At the ML-r2SCAN+rVV10 with HSE06 band edges level, Bi₂Se₃(0001) (R3̄m) on a MoS₂(0001) (P6₃/mmc) substrate shows a valence band lineup (Bi₂Se₃ measured from MoS₂) of -0.15 eV.

At the ML-r2SCAN+rVV10 with HSE06 band edges level, Fm-3m Cs2TeCl6(110) on Fd-3m ZnAl2O4(110) shows a valence band lineup (Cs₂TeCl₆ measured from ZnAl₂O₄) of 0.34 eV.

According to ML-r2SCAN+rVV10 with HSE06 band edges, SrNb₂O₆(010) (P2₁/c) on a GdTaO₄(001) (P2/c) substrate (remark: 4f levels left out) has a valence band lineup (SrNb₂O₆ measured from GdTaO₄) of 0.02 eV.

According to ML-r2SCAN+rVV10 with HSE06 band edges, CuInSe₂(110) (I4̄2d) on a BaTiO₃(110) (P4mm) substrate has a valence band lineup (CuInSe₂ measured from BaTiO₃) of 2.66 eV.

According to ML-r2SCAN+rVV10 with HSE06 band edges, InTaO₄(110) (P2/c) on a CuAlO₂(101̄0) (P6₃/mmc) substrate has a valence band lineup (InTaO₄ measured from CuAlO₂) of -2.26 eV.

At the ML-r2SCAN+rVV10 with HSE06 band edges level, CaO(100) (Fm3̄m) on a ThOTe(001) (P4/nmm) substrate shows a valence band lineup (CaO measured from ThOTe) of -0.11 eV.

At the ML-r2SCAN+rVV10 with HSE06 band edges level, BaTiO₃(100) (P4mm) on a Ba₂SnO₄(001) (I4/mmm) substrate shows a valence band lineup (BaTiO₃ measured from Ba₂SnO₄) of 0.46 eV.

According to ML-r2SCAN+rVV10 with HSE06 band edges, CuSbS₂(001) (Pnma) on an AgGaS₂(101) (I4̄2d) substrate has a valence band lineup (CuSbS₂ measured from AgGaS₂) of 0.37 eV.

According to ML-r2SCAN+rVV10 with HSE06 band edges, Te₂O₅(100) (P2₁) on a RbLaSe₂(101̄4) (R3̄m) substrate has a valence band lineup (Te₂O₅ measured from RbLaSe₂) of -2.27 eV.

At the ML-r2SCAN+rVV10 with HSE06 band edges level, CaHI(001) (P4/nmm) on a GaAs(100) (F4̄3m) substrate, coincidence cell 2 shows a valence band lineup (CaHI measured from GaAs) of -2.17 eV.

According to ML-r2SCAN+rVV10 with HSE06 band edges, NaHoS₂(101̄4) (R3̄m) on a Bi₂TeO₆(010) (Cmce) substrate (remark: 4f levels left out) has a valence band lineup (NaHoS₂ measured from Bi₂TeO₆) of 1.10 eV.

According to ML-r2SCAN+rVV10 with HSE06 band edges, P63/mmc SrIn2P2(10-10) on Cmcm BaCu4S3(011) has a valence band lineup (SrIn₂P₂ measured from BaCu₄S₃) of 0.97 eV.

According to ML-r2SCAN+rVV10 with HSE06 band edges, ZnO(101̄0) (P6₃mc) on a Si(111) (Fd3̄m) substrate, coincidence cell 2 has a valence band lineup (ZnO measured from Si) of -2.15 eV.

According to ML-r2SCAN+rVV10 with HSE06 band edges, Gd₂O₃(110) (Ia3̄) on a GdScO₃(100) (Pnma) substrate, coincidence cell 2 (remark: 4f levels left out) has a valence band lineup (Gd₂O₃ measured from GdScO₃) of 0.20 eV.

At the ML-r2SCAN+rVV10 with HSE06 band edges level, CdS(101̄0) (P6₃mc) on a MnPS₃(001) (C2/m) substrate shows a valence band lineup (CdS measured from MnPS₃) of 0.35 eV.

According to ML-r2SCAN+rVV10 with HSE06 band edges, Fm-3m HoN(100) on F-43m InP(110) (remark: 4f levels left out) has a valence band lineup (HoN measured from InP) of 0.17 eV.

According to ML-r2SCAN+rVV10 with HSE06 band edges, P-4m2 InGaP2(100) [zincblende (110)] on Cmcm MgTi2O5(110) has a valence band lineup (InGaP₂ measured from MgTi₂O₅) of 2.96 eV.

According to ML-r2SCAN+rVV10 with HSE06 band edges, AlAsO₄(0001) (P3₁21) on a La₂O₂Te(102) (I4/mmm) substrate has a valence band lineup (AlAsO₄ measured from La₂O₂Te) of -4.49 eV.

According to ML-r2SCAN+rVV10 with HSE06 band edges, MgSe(100) (Fm3̄m) on a SrUO₄(011̄2) (R3̄m) substrate, coincidence cell 2 has a valence band lineup (MgSe measured from SrUO₄) of 2.37 eV.

According to ML-r2SCAN+rVV10 with HSE06 band edges, As₂S₃(010) (P2₁/c) on a Ge(110) (Fd3̄m) substrate has a valence band lineup (As₂S₃ measured from Ge) of -1.65 eV.

According to ML-r2SCAN+rVV10 with HSE06 band edges, R-3m NaInSe2(01-12) on Pmc21 ScAlN2(010) [wurtzite (10-10)] has a valence band lineup (NaInSe₂ measured from ScAlN₂) of -0.34 eV.

According to ML-r2SCAN+rVV10 with HSE06 band edges, Ba₂Bi₂O₅(100) (P2₁/c) on a SiSe₂(110) (Ibam) substrate has a valence band lineup (Ba₂Bi₂O₅ measured from SiSe₂) of 0.80 eV.

At the ML-r2SCAN+rVV10 with HSE06 band edges level, C(110) (Fd3̄m) on an ErAuSn(110) (F4̄3m) substrate (remark: 4f levels left out) shows a valence band lineup (C measured from ErAuSn) of -1.18 eV.

At the ML-r2SCAN+rVV10 with HSE06 band edges level, InP(110) (F4̄3m) on a ZnS(110) (F4̄3m) substrate, coincidence cell 2 shows a valence band lineup (InP measured from ZnS) of 0.95 eV.